# Surrogate-model predictions for known or invented materials

- ML BiOCl on a PtTe electrode: ML-r2SCAN+rVV10 with HSE06 band edges (remark: this method failed a lab check) n-type SBH 0.15 eV
- monolayer MoS2 on Re(10-10): ML-r2SCAN+rVV10 with HSE06 band edges (remark: this method failed a lab check) n-type SBH 0.74 eV
- ML PbI2 on a PdTe2 electrode: ML-r2SCAN+rVV10 with HSE06 band edges (remark: this method failed a lab check) n-type SBH 0.51 eV
- ML ZrNCl on a Cu3Au(111) electrode: ML-r2SCAN+rVV10 with HSE06 band edges (remark: this method failed a lab check) n-type SBH 0.23 eV
- monolayer WSi2N4 on Sn(101): ML-r2SCAN+rVV10 with HSE06 band edges (remark: this method failed a lab check) n-type SBH 1.09 eV
- ML MoSSe (Se side down) on a VN(100) electrode: ML-r2SCAN+rVV10 with HSE06 band edges (remark: this method failed a lab check) n-type SBH 0.45 eV
- monolayer SnO on TaN(110): ML-r2SCAN+rVV10 with HSE06 band edges (remark: this method failed a lab check) n-type SBH 1.80 eV
- ML Sb2Te3 on a Sb(01-12) electrode: ML-r2SCAN+rVV10 with HSE06 band edges (remark: this method failed a lab check) n-type SBH -0.15 eV